Estimates for ideal, clean interfaces

TiRe(111) deposited on Mn2Au(103) by ML-r²SCAN+rVV10 -> interfacial work of separation 3.6 J/m²
VB(010) deposited on Ba2Bi2O5(10-1) by ML-r²SCAN+rVV10 (remark: this method failed a lab check: work of separation) -> interfacial work of separation 2.3 J/m²
Cu(111) deposited on NbPd3(101) by ML-r²SCAN+rVV10 -> interfacial work of separation 3.6 J/m²
Cd(0001) deposited on NbGa3(001) by ML-r²SCAN+rVV10 -> interfacial work of separation 1.9 J/m²
P42/mnm TaO2(101) on Pnnm RuP2(001) by ML-r²SCAN+rVV10 (remark: this method failed a lab check: work of separation) -> interfacial work of separation 2.3 J/m²
Pm-3m LuMg(100) on Pnma SrHfO3(010) by ML-r²SCAN+rVV10 (remark: this method failed a lab check: work of separation) -> interfacial work of separation 1.9 J/m²
CuAl(11-2) deposited on cubic HfO2(110) by ML-r²SCAN+rVV10 (remark: this method failed a lab check: work of separation) -> interfacial work of separation 1.5 J/m²
MnIr(110) deposited on Hf2S(10-12) by ML-r²SCAN+rVV10 -> interfacial work of separation 4 J/m²
ScAl3(110) deposited on MgO(100) by ML-r²SCAN+rVV10 (remark: this method failed a lab check: work of separation) -> interfacial work of separation 1 J/m²
CrN(100) deposited on CsCl(100) by ML-r²SCAN+rVV10 -> interfacial work of separation 0.5 J/m²
Y2C(0001) deposited on Ag3AsS3(11-20) by ML-r²SCAN+rVV10 (remark: this method failed a lab check: work of separation) -> interfacial work of separation 2.7 J/m²
TiGa3(112) deposited on cubic ZrO2(110) by ML-r²SCAN+rVV10 (remark: this method failed a lab check: work of separation) -> interfacial work of separation 1.6 J/m²
C2 Ni5Ge3(100) on I41/amd ZrSiO4(100) by ML-r²SCAN+rVV10 (remark: this method failed a lab check: work of separation) -> interfacial work of separation 1.1 J/m²
CoB(210) deposited on tetragonal YSi2(001) by ML-r²SCAN+rVV10 -> interfacial work of separation 3.1 J/m²
CuPd(110)/CaSnO3(001) interface by ML-r²SCAN+rVV10 (remark: this method failed a lab check: a work of adhesion's change between two substrates) -> interfacial work of separation 1.5 J/m²
Mo3Ge(110) deposited on CaAg(001) by ML-r²SCAN+rVV10 -> interfacial work of separation 2.3 J/m²
Sr3Ti2O7(001) deposited on AgScSe2(10-12) by ML-r²SCAN+rVV10 -> interfacial work of separation 1 J/m²
Yb3Si5(10-11) deposited on δ-NbN(100) by ML-r²SCAN+rVV10 -> interfacial work of separation 1.3 J/m²
TiO(001) deposited on LaZn(110) by ML-r²SCAN+rVV10 -> interfacial work of separation 2 J/m²
Fm-3m BaF2(110) on I-42d CdSnAs2(110) by ML-r²SCAN+rVV10 -> interfacial work of separation 0.6 J/m²
HoTl(111) deposited on TiO2(100) [P4_2/mnm] by ML-r²SCAN+rVV10 (remark: this method failed a lab check: work of separation) -> interfacial work of separation 2.2 J/m²
PbZrO3(100) deposited on AgCuS(010) by ML-r²SCAN+rVV10 -> interfacial work of separation 0.5 J/m²
Ag3Sn(001) deposited on GeSe(100) by ML-r²SCAN+rVV10 (remark: this method failed a lab check: work of separation) -> interfacial work of separation 0.6 J/m²
Zn(0001)/MoC(10−11) interface by ML-r²SCAN+rVV10 (remark: this method has passed no lab check, and failed one on pairs that react) -> interfacial work of separation 2.5 J/m²